Estimated by a model fitted to DFT

Fe$_3$Al(100) covered by SrPd$_2$(100) was studied in surrogate r²SCAN+rVV10, where its work of separation (WoS) equals 3.15 J/m2.

Ni$_3$Se$_2$(10$\bar{1}$1) covered by AuSn(10$\bar{1}$0) was studied in surrogate r²SCAN+rVV10, where its work of separation (WoS) equals 1.04 J/m2.

PbClF(001) covered by Bi(01$\bar{1}$2) was studied in surrogate r²SCAN+rVV10 (remark: this method failed a lab check: work of separation), where its work of separation (WoS) equals 0.22 J/m2.

P6/mmm TaB2(0001) on R-3m B6As(10-11) was studied in surrogate r²SCAN+rVV10 (remark: this method failed a lab check: work of separation), where its work of separation (WoS) equals 4.12 J/m2.

Within surrogate r²SCAN+rVV10, Pd(001) on O-ended PdCoO2(0001) (delafossite structure) (remark: this method has passed no lab check, and failed one on pairs that react) is found to have an interfacial cleavage energy of 2.54 J/m2.

Pm-3m NdHg(111) on Fd-3m HfMo2(111) was studied in surrogate r²SCAN+rVV10, where its work of separation (WoS) equals 3.78 J/m2.

WSi$_2$(110) covered by RuO$_2$(100) was studied in surrogate r²SCAN+rVV10, where its work of separation (WoS) equals 2.99 J/m2.

Pd$_3$Sn(110) covered by BaAg$_2$(011) was studied in surrogate r²SCAN+rVV10, where its work of separation (WoS) equals 2.24 J/m2.

Within surrogate r²SCAN+rVV10, Pm-3m ThTe(110) on Fm-3m BaF2(111) (remark: this method failed a lab check: work of separation) is found to have a work of separation (WoS) of 0.91 J/m2.

Within surrogate r²SCAN+rVV10, Sn$_2$S$_3$(001) covered by CuAl$_2$(101) (remark: this method failed a lab check: work of separation) is found to have a work of separation (WoS) of 0.91 J/m2.

Na$_2$S(111) covered by ThO$_2$(111) was studied in surrogate r²SCAN+rVV10, where its work of separation (WoS) equals 0.28 J/m2.

Within surrogate r²SCAN+rVV10, the CoAl(110)/Nb$_2$C(01$\bar{1}$1) (anti-CdI2 type) interface (remark: this method has passed no lab check, and failed one on pairs that react) is found to have an interfacial cleavage energy of 3.55 J/m2.

Within surrogate r²SCAN+rVV10, SiO$_2$(101) [I$\bar{4}$2d] covered by WC(11$\bar{2}$0) (remark: this method failed a lab check: work of separation) is found to have a work of separation (WoS) of 2.57 J/m2.

Within surrogate r²SCAN+rVV10, CsPbCl$_3$(100) covered by MoN(10$\bar{1}$0) (remark: this method failed a lab check: work of separation) is found to have a work of separation (WoS) of 1.06 J/m2.

Bi$_4$Se$_3$(0001) covered by Au(111) was studied in surrogate r²SCAN+rVV10, where its work of separation (WoS) equals 0.92 J/m2.

Within surrogate r²SCAN+rVV10, Fm-3m ScB12(110) on R-3m B6P(10-11) (remark: this method failed a lab check: work of separation) is found to have a work of separation (WoS) of 4.34 J/m2.

Ca(100) covered by TiIr$_3$(100) was studied in surrogate r²SCAN+rVV10, where its work of separation (WoS) equals 3.23 J/m2.

Within surrogate r²SCAN+rVV10, RbAgO(101) covered by LaPd$_3$(111) (remark: this method failed a lab check: work of separation) is found to have a work of separation (WoS) of 1.36 J/m2.

Within surrogate r²SCAN+rVV10, P-4m2 Si3Ge(112) [diamond structure (110)] on F-43m ZnS(100) is found to have a work of separation (WoS) of 1.65 J/m2.

NiAs(10$\bar{1}$0) covered by Mo$_3$Ga(100) was studied in surrogate r²SCAN+rVV10, where its work of separation (WoS) equals 3.33 J/m2.

TiB(101) covered by Nb$_3$Ge(111) was studied in surrogate r²SCAN+rVV10, where its work of separation (WoS) equals 4.68 J/m2.

Pm-3m ThRh3(110) on Pca21 HfO2(110) was studied in surrogate r²SCAN+rVV10 (remark: this method failed a lab check: work of separation), where its work of separation (WoS) equals 2.1 J/m2.

Within surrogate r²SCAN+rVV10, ZnSiN$_2$(100) covered by Cu$_2$HgSiS$_4$(110) is found to have a work of separation (WoS) of 0.98 J/m2.

YPO$_4$(110) covered by NbO(100) was studied in surrogate r²SCAN+rVV10 (remark: this method failed a lab check: work of separation), where its work of separation (WoS) equals 1.38 J/m2.